Predictions of a model fitted to DFT for known or invented materials (not first-principles results):

Compound  Space group  System  Functional  Remark  Result
Sr2GaTaO6 (strontium gallium tantalate)  I4/m, no. 87  substitutional fluorine on the oxygen site (F_{O})  ML-r2SCAN with HSE06 band edges  further charges may be stable  (0/1+) charge transition level above the VBM 4.77 eV
tetragonal MgSiAs2(101)/cubic ZnSe(110)  -  -  ML-r2SCAN+rVV10  this method failed a lab check  ideal work of separation (W_sep) 0.66 J/m²
CuIn3Se5  Fdd2  (111) surface, from the bulk band edges  ML-HSE  -  ionization energy 5.91 eV
SrAlGeN3  Cc, no. 9  -  ML-r2SCAN+rVV10  -  shear modulus μ 88 GPa
C16H16O6  P-1, no. 2  for T = 300 K  ML-r²SCAN  -  lattice thermal conductivity without isotope scattering 1.74 W/m·K
melt-quenched amorphous scandium-nitrogen-hydrogen (42 at.% Sc, 47 at.% N and 11 at.% H, ρ = 2.571 g/cm³)  -  -  ML-r2SCAN+rVV10  a learned potential made the glass  Young modulus 182 GPa
fcc Pt(111)/orthorhombic ZnSiN2(010)  -  -  ML-r2SCAN+rVV10  this method failed a lab check  ideal work of separation (W_sep) 2.59 J/m²
melt-quenched amorphous Al-Zr-Lu-O (cation ratio Al:Zr:Lu = 54:33:13)  -  -  ML-r²SCAN  a learned potential made the glass  zero-frequency dielectric constant 14.1
AgAlS2 (silver aluminum sulfide)  Pna21, no. 33  neutral silver monovacancy (V_{Ag}), silver-rich environment  ML-r²SCAN  -  ΔEf 1.35 eV
Y2Sc4Pd9Pt3Rh6  R-3m  -  ML-r²SCAN  -  heat of formation -0.73 eV per atom
CB2O4(001)  Pbcn, no. 60  -  ML-r2SCAN+U  -  surface formation energy 0.05 J/m²
Y2ZrGa9  P4/mmm  (100) surface  ML-r²SCAN  -  E_vac − EF 4.06 eV